Surrogate-model predictions

Task: estimate the surrogate HSE06 result for a Ca–Ti defect pair (Ca_{In}–Ti_{In}) in c-In2O3.
Answer: binding energy (positive if they attract) (between neutral defects) 2.56 eV